These calculated values have been blurred a little, so none is exact

Task: estimate the approximate HSE06 result for N in interstitial configuration in charge state +3 in In2O3 (space group Ia-3) (bixbyite).
Answer: migration energy (in all three dimensions) 1.01 eV